Machine-learning estimates, not calculations

I4/mmm TaNi2(001) on Fm-3m Ir(111) by ML-r²SCAN+rVV10 => work of separation 4.83 J/m²
cubic ZrIr$_{3}$(100)/kesterite-type Cu$_{2}$ZnSnS$_{4}$(100) junction by ML-r²SCAN+rVV10 (remark: this method failed a lab check: work of separation) => work of separation 3.01 J/m²
face-centered cubic Al(100)/rhombohedral LiPb(11$\bar{2}$0) junction by ML-r²SCAN+rVV10 => work of separation 1.14 J/m²
Pmmn TaNi3(010) on P4/mcc TaTe4(100) by ML-r²SCAN+rVV10 => work of separation 2.29 J/m²
L12 TmIn$_{3}$(110)/3R-CuCrO$_{2}$(1$\bar{1}$02) junction by ML-r²SCAN+rVV10 (remark: this method failed a lab check: work of separation) => work of separation 1.39 J/m²
orthorhombic Pd$_{3}$S(001)/cubic RhSi(110) junction by ML-r²SCAN+rVV10 => work of separation 2.73 J/m²
cubic Laves phase YRh$_{2}$(100)/hexagonal GaN(11$\bar{2}$0) junction by ML-r²SCAN+rVV10 (remark: this method failed a lab check: work of separation) => work of separation 2.49 J/m²
tetragonal TaTe$_{4}$(100)/tetragonal InGaP$_{2}$(100) [zincblende (110)] junction by ML-r²SCAN+rVV10 (remark: this method failed a lab check: work of separation) => work of separation 0.45 J/m²
Pm-3m ThTe(110) on P63mc GaN(11-20) by ML-r²SCAN+rVV10 (remark: this method failed a lab check: work of separation) => work of separation 1.89 J/m²
Ir(111) on Si-ended W5Si3(110) (W5Si3 structure) by ML-r²SCAN+rVV10 (remark: this method has passed no lab check, and failed one on pairs that react) => work of separation 4.28 J/m²
Pnma Ru2Si(001) on P63/mmc Ru(10-11) by ML-r²SCAN+rVV10 => work of separation 4.88 J/m²
hexagonal Sr(10$\bar{1}$0)/tetragonal AgYTe$_{2}$(001) junction by ML-r²SCAN+rVV10 (remark: this method failed a lab check: work of separation) => work of separation 0.8 J/m²